Estimated by a model fitted to DFT

ML-estimated r²SCAN+rVV10 predicts that I41/amd Mo2N(100) on Pm-3m HoTl(110) has a work of separation W_sep of 2.66 J m⁻².

ML-estimated r²SCAN+rVV10 gives NaNO3 (10-11) covered by ZnPtF6 (01-12) a work of separation W_sep of 0.51 J m⁻².

ML-estimated r²SCAN+rVV10 gives P4/mmm PdHg(101) on R-3m TlSbTe2(11-20) (remark: this method failed a lab check: work of separation) a work of separation W_sep of 0.92 J m⁻².

ML-estimated r²SCAN+rVV10 predicts that Pt2Si3 (0001) covered by Pd2Si (0001) has a work of separation W_sep of 3.03 J m⁻².

ML-estimated r²SCAN+rVV10 gives Ba2ZrS4 (001) covered by rhombohedral Al2O3 (01-12) a work of separation W_sep of 1.09 J m⁻².

ML-estimated r²SCAN+rVV10 predicts that AlGa3N4 (010) [wurtzite (11-20)] covered by PtGe (011) (remark: this method failed a lab check: work of separation) has a work of separation W_sep of 1.78 J m⁻².

ML-estimated r²SCAN+rVV10 predicts that P63/mmc NbSe2(0001) on R-3m TlErS2(0001) (remark: this method failed a lab check: work of separation) has a work of separation W_sep of 0.26 J m⁻².

ML-estimated r²SCAN+rVV10 predicts that SrO2 (001) covered by Ge (111) has a work of separation W_sep of 1.47 J m⁻².

ML-estimated r²SCAN+rVV10 gives LiNbO2 (0001) covered by hexagonal MoS2 (0001) a work of separation W_sep of 0.68 J m⁻².

ML-estimated r²SCAN+rVV10 predicts that Al3Sc (111) deposited on NaF (110) (rock salt type) (remark: this method failed a lab check: a work of adhesion's change between two substrates) has a work of separation W_sep of 0.66 J m⁻².

ML-estimated r²SCAN+rVV10 predicts that NbTe4 (110) covered by Cd (10-10) has a work of separation W_sep of 0.59 J m⁻².

ML-estimated r²SCAN+rVV10 gives Ni2In3 (10-10) covered by MgAu (110) a work of separation W_sep of 2.11 J m⁻².

ML-estimated r²SCAN+rVV10 gives Ti2AlN (0001) covered by RuB2 (100) a work of separation W_sep of 5.46 J m⁻².

ML-estimated r²SCAN+rVV10 predicts that Cmce Ga(001) on R-3c Zr3O(0001) has a work of separation W_sep of 3.23 J m⁻².

ML-estimated r²SCAN+rVV10 gives LiF (100) covered by TaB2 (10-11) (remark: this method failed a lab check: work of separation) a work of separation W_sep of 0.65 J m⁻².

ML-estimated r²SCAN+rVV10 predicts that Fe (100) covered by Sn (101) has a work of separation W_sep of 3.01 J m⁻².

ML-estimated r²SCAN+rVV10 predicts that TmMg (110) covered by VB (010) has a work of separation W_sep of 3.52 J m⁻².

ML-estimated r²SCAN+rVV10 gives NbB (001) covered by Al (100) a work of separation W_sep of 3.68 J m⁻².

ML-estimated r²SCAN+rVV10 gives P4/mmm CuAu(110) on Cmcm TiSi2(001) a work of separation W_sep of 2.63 J m⁻².

ML-estimated r²SCAN+rVV10 predicts that NaLuS2 (10-14) covered by V3Sb (100) (remark: this method failed a lab check: work of separation) has a work of separation W_sep of 1.16 J m⁻².

ML-estimated r²SCAN+rVV10 predicts that NaF (100) covered by Nb2Se (100) (remark: this method failed a lab check: work of separation) has a work of separation W_sep of 0.52 J m⁻².

ML-estimated r²SCAN+rVV10 predicts that HgF2 (111) covered by Pb (100) (remark: this method failed a lab check: work of separation) has a work of separation W_sep of 1.36 J m⁻².

ML-estimated r²SCAN+rVV10 gives CuCl (110) covered by Sc2Se3 (001) a work of separation W_sep of 0.91 J m⁻².

ML-estimated r²SCAN+rVV10 gives Ir4Si5 (001) covered by ZrTe (10-10) a work of separation W_sep of 1.09 J m⁻².

ML-estimated r²SCAN+rVV10 predicts that SrMnO3 (110) covered by RuAs2 (010) has a work of separation W_sep of 1.35 J m⁻².

ML-estimated r²SCAN+rVV10 gives RbF (100) covered by Er (10-10) (remark: this method failed a lab check: work of separation) a work of separation W_sep of 0.51 J m⁻².

ML-estimated r²SCAN+rVV10 predicts that BaAg5 (0001) covered by Ti3AlC (111) has a work of separation W_sep of 2.78 J m⁻².

ML-estimated r²SCAN+rVV10 predicts that CaTi2O4 (010) covered by ZrSi2 (010) has a work of separation W_sep of 2.29 J m⁻².

ML-estimated r²SCAN+rVV10 predicts that BaWO4 (112) covered by Cu2ZnSnS4 (001) has a work of separation W_sep of 0.75 J m⁻².

ML-estimated r²SCAN+rVV10 predicts that Imm2 Cu2SnTe3(010) on Ia-3 Dy2O3(110) (remark: this method failed a lab check: work of separation) has a work of separation W_sep of 0.48 J m⁻².

ML-estimated r²SCAN+rVV10 gives Be (0001) deposited on SiO2 (001) (α-cristobalite structure) (remark: this method failed a lab check: a work of adhesion's change between two substrates) a work of separation W_sep of 1.8 J m⁻².

ML-estimated r²SCAN+rVV10 gives LaCu2 (10-11) covered by Rh (100) a work of separation W_sep of 3.97 J m⁻².